Estimates for ideal, clean interfaces

- Bi(011̄2) (R3̄m)/SiO₂(101̄1) (P3₂21) junction: estimated r²SCAN+rVV10 (remark: this method failed a lab check: work of separation) work per unit area to separate the interface into two free surfaces 1.01 J/m2
- Ru₇B₃(112̄0) (P6₃mc)/Nb(110) (Im3̄m) junction: estimated r²SCAN+rVV10 work per unit area to separate the interface into two free surfaces 5.9 J/m2
- I4/mmm Ba4Sb2O(101) on R-3c IrF3(01-12): estimated r²SCAN+rVV10 work per unit area to separate the interface into two free surfaces 1.89 J/m2
- TaS₂(0001) (P6₃/mmc)/Rb₂TeCl₆(111) (Fm3̄m) junction: estimated r²SCAN+rVV10 (remark: this method failed a lab check: work of separation) work per unit area to separate the interface into two free surfaces 0.22 J/m2
- Ti₉Se₂(100) (Pbam)/HfO₂(100) (P4₂/nmc) junction: estimated r²SCAN+rVV10 (remark: this method failed a lab check: work of separation) work per unit area to separate the interface into two free surfaces 2.41 J/m2
- Nb₃S₄(101̄0) (P6₃/m)/Co₂MnGe(110) (Fm3̄m) junction: estimated r²SCAN+rVV10 work per unit area to separate the interface into two free surfaces 1.94 J/m2
- NbAs(101) (I4₁md)/MgRh₂O₄(110) (Fd3̄m) junction: estimated r²SCAN+rVV10 (remark: this method failed a lab check: work of separation) work per unit area to separate the interface into two free surfaces 3.52 J/m2
- YbHg(110) (Pm3̄m)/Bi₁₂SiO₂₀(110) (I23) junction: estimated r²SCAN+rVV10 (remark: this method failed a lab check: work of separation) work per unit area to separate the interface into two free surfaces 2.26 J/m2
- ScB₁₂(110) (Fm3̄m)/CeO₂(110) (Fm3̄m) junction: estimated r²SCAN+rVV10 (remark: this method failed a lab check: work of separation) work per unit area to separate the interface into two free surfaces 2.73 J/m2
- P-3m1 TiSe2(0001) on P63mc BeO(0001)A: estimated r²SCAN+rVV10 (remark: this method failed a lab check: work of separation) work per unit area to separate the interface into two free surfaces 0.3 J/m2
- Pbcn V2C(010) on Im-3m Li(100): estimated r²SCAN+rVV10 work per unit area to separate the interface into two free surfaces 2.33 J/m2
- YNi₂(110) (Fd3̄m)/BaNbO₃(111) (Pm3̄m) junction: estimated r²SCAN+rVV10 work per unit area to separate the interface into two free surfaces 2.84 J/m2
- Pnnm Pd2B(101) on I4/mmm RbAgO(101): estimated r²SCAN+rVV10 (remark: this method failed a lab check: work of separation) work per unit area to separate the interface into two free surfaces 0.83 J/m2
- LiTl(100) (Pm3̄m)/InTe(110) (Fm3̄m) junction: estimated r²SCAN+rVV10 work per unit area to separate the interface into two free surfaces 1.17 J/m2
- I41/amd Mo2N(001) on R-3m Bi4Se3(0001): estimated r²SCAN+rVV10 work per unit area to separate the interface into two free surfaces 1.51 J/m2
- HfSe₂(0001) (P3̄m1)/Sr₂ZnN₂(001) (I4/mmm) junction: estimated r²SCAN+rVV10 work per unit area to separate the interface into two free surfaces 0.61 J/m2
- Ta₂B(101) (I4/mcm)/Zn(101̄0) (P6₃/mmc) junction: estimated r²SCAN+rVV10 work per unit area to separate the interface into two free surfaces 3.34 J/m2
- Fm-3m LaH2(111) on I41md NbAs(103): estimated r²SCAN+rVV10 work per unit area to separate the interface into two free surfaces 2.1 J/m2
- KPrO₂(101̄4) (R3̄m)/BaSiO₃(001) (P2₁2₁2₁) junction: estimated r²SCAN+rVV10 work per unit area to separate the interface into two free surfaces 0.66 J/m2
- YTaO₄(001) (P2/c)/HfZrO₄(001) (P1̄) [baddeleyite (001)] junction: estimated r²SCAN+rVV10 work per unit area to separate the interface into two free surfaces 2.99 J/m2
- TiAl(101) in contact with rock salt-type KBr(110): estimated r²SCAN+rVV10 (remark: this method failed a lab check: a work of adhesion's change between two substrates) reversible work per unit area to separate the interface into two free surfaces 0.43 J/m2
- Nb₃B₄(001) (Immm)/NiF₂(110) (P4₂/mnm) junction: estimated r²SCAN+rVV10 (remark: this method failed a lab check: work of separation) work per unit area to separate the interface into two free surfaces 1.31 J/m2
- Fm-3m AgCl(100) on R-3m RbLaO2(10-14): estimated r²SCAN+rVV10 work per unit area to separate the interface into two free surfaces 0.86 J/m2
- Cu₂SnTe₃(010) (Imm2)/Nb₃B₂(100) (P4/mbm) junction: estimated r²SCAN+rVV10 work per unit area to separate the interface into two free surfaces 2.9 J/m2